Learned estimates of DFT results for possibly hypothetical materials

When a vacancy on the Ba sublattice (V<sub>Ba</sub>) in HfBa<sub>2</sub>O<sub>4</sub> (space group P2<sub>1</sub>/c) (at the chemical potential limit most favorable to the defect) is calculated with ML-r2SCAN with HSE06 band edges (remark: further charges may be stable), the defect formation energy E^f for a mid-gap Fermi level is 0.23 eV.
We ran ML-r²SCAN on Sr3Ta2InOsO12 (space group P21/c, monoclinic) (at 300 K) and found that its monoisotopic lattice thermal conductivity is 4.2 W m⁻¹ K⁻¹.